Estimated by a model fitted to DFT

the WS2(0001) [P63/mmc]/AlInP2(100) [P-4m2] [zincblende (110)] interface was studied in ML-predicted r2SCAN+rVV10, where its work of separation per unit area equals 0.26 J m-2.
Within ML-predicted r2SCAN+rVV10, the Hf3AlN(001) [Cmcm]/MgF2(110) [P42/mnm] interface (remark: this method failed a lab check: work of separation) is found to have a work of separation per unit area of 0.89 J m-2.
the ZrSi2(010) [Cmcm]/PtGe(001) [Pnma] interface was studied in ML-predicted r2SCAN+rVV10, where its work of separation per unit area equals 2.87 J m-2.
Fd-3m ZrMo2(111) on Fm-3m ZrB12(111) was studied in ML-predicted r2SCAN+rVV10, where its work of separation per unit area equals 7.47 J m-2.
the HoHg(100) [Pm-3m]/Rb2ZnCl4(001) [Pnma] interface was studied in ML-predicted r2SCAN+rVV10 (remark: this method failed a lab check: work of separation), where its work of separation per unit area equals 0.68 J m-2.
the Ir4Si5(001) [P21/m]/B6As(0001) [R-3m] interface was studied in ML-predicted r2SCAN+rVV10 (remark: this method failed a lab check: work of separation), where its work of separation per unit area equals 3.36 J m-2.
Within ML-predicted r2SCAN+rVV10, the WSi2(001) [I4/mmm]/Yb3Si5(10-11) [P-62m] interface is found to have a work of separation per unit area of 2.13 J m-2.
the MgB2(10-11) [P6/mmm]/InTe(100) [Fm-3m] interface was studied in ML-predicted r2SCAN+rVV10, where its work of separation per unit area equals 1.24 J m-2.
Within ML-predicted r2SCAN+rVV10, the YSi2(10-10) [P6/mmm]/FeCo(110) [Pm-3m] interface is found to have a work of separation per unit area of 3.39 J m-2.
Within ML-predicted r2SCAN+rVV10, the Cu2SnTe3(101) [Imm2]/CoPt(100) [P4/mmm] interface is found to have a work of separation per unit area of 2.55 J m-2.
Within ML-predicted r2SCAN+rVV10, the BaSe3(100) [P-421m]/InGaZnO4(11-20) [R3m] interface is found to have a work of separation per unit area of 0.84 J m-2.
Within ML-predicted r2SCAN+rVV10, P63/mmc ZrNi3(10-11) on Fm-3m Al(111) is found to have a work of separation per unit area of 4.48 J m-2.
Fm-3m Th(111) on C2/c ZnSiO3(100) was studied in ML-predicted r2SCAN+rVV10 (remark: this method failed a lab check: work of separation), where its work of separation per unit area equals 2.43 J m-2.
Within ML-predicted r2SCAN+rVV10, Pnma ZrGe(001) on I4/mcm V5Si3(100) is found to have a work of separation per unit area of 3.5 J m-2.
the interface between Be(0001) and scheelite-structured CaWO4(001) was studied in ML-predicted r2SCAN+rVV10 (remark: this method failed a lab check: a work of adhesion's change between two substrates), where its interface separation energy equals 0.46 J m-2.
Within ML-predicted r2SCAN+rVV10, the CrB(111) [Cmcm]/TaSb2(001) [C2/m] interface is found to have a work of separation per unit area of 3.63 J m-2.